Estimates from a network trained on simulations for known or invented materials.

When lanthanum hafnium titanium nitride (La3Hf3TiN8) (#166) is calculated with ML-r²SCAN, the E_form is -1.7 eV/atom.
We ran an ML model of a dielectric-dependent hybrid with spin–orbit coupling on a KxAg1−xTaO3 (x = 0.5)/AgSbO3 heterostructure (substrate: BiAl0.25Sc0.75O3(001)) (remark: this method failed a lab check) and found that its conduction band step from K0.5Ag0.5TaO3 to AgSbO3 is -2.1 eV.
When the (100) facet of hafnium zirconium nitride (HfZrN) (#12) is calculated with ML-PBEsol, the γ_surf is 2.0 J/m².
When Fe3Ba/a-Al2O3 is calculated with ML-r²SCAN (remark: a learned potential made the glass), the work of separation with slabs frozen at the interface geometry is 1.7 J/m².
When Ca4TeS3 (Pmn21) is calculated with ML-r²SCAN+rVV10, the bulk modulus B0 is 40 GPa.
We ran ML-HSE06, on the structure from r²SCAN+U on cobalt bismuth oxide (CoBi2O4) (#141) and found that its ε∞ is 5.1.
We ran ML-r²SCAN on calcium magnesium aluminum nitride (CaMg2Al2N4) (#8) and found that its ε∞ is 4.7.
When Ba2CaMn3C6O18 (#3) is calculated with ML-r²SCAN+U (remark: without LO-TO splitting), the maximum zone-center phonon frequency (no LO-TO splitting) is 1553 cm^-1.
We ran ML-r²SCAN+rVV10 on BSiPZnOx glass (B:Si:P:Zn = 43:31:21:5) (remark: a learned potential made the glass) and found that its formation energy per atom (E_form) is -2.6 eV/atom.
When monolayer antimonene on CuZn(110) is calculated with ML-r²SCAN+rVV10, the unrelaxed interfacial cleavage energy is 0.9 J/m².
We ran ML-HSE06 with spin–orbit coupling on a GaSb/CdSe heterostructure (substrate: GaAs(001)) (remark: this method failed a lab check) and found that its conduction band step from GaSb to CdSe is -0.7 eV.
When the (111) surface of MoVNi4 (F-43m) is calculated with ML-r²SCAN, the γ_surf is 2.5 J/m².
We ran ML-RPBE on the (10-13) facet of cerium rhodium germanide (CeRh6Ge4) (#187) and found that its WF is 4.0 eV.
We ran ML-r²SCAN+U on SrNiMo2O8 (R-3) (remark: without LO-TO splitting) and found that its maximum zone-center phonon frequency (no LO-TO splitting) is 935 cm^-1.
We ran ML-r²SCAN+rVV10 on 1L WSe2 contacted by Ag(111) and found that its unrelaxed interfacial cleavage energy is 0.6 J/m².
When an InxAl1−xSb (x = 0.1875)/In0.875Ga0.125As0.3125P0.6875 heterostructure (substrate: In0.375Al0.625As(001)) is calculated with ML-HSE06 with spin–orbit coupling (remark: this method failed a lab check), the valence band step from In0.875Ga0.125As0.3125P0.6875 to In0.1875Al0.8125Sb is 0.9 eV.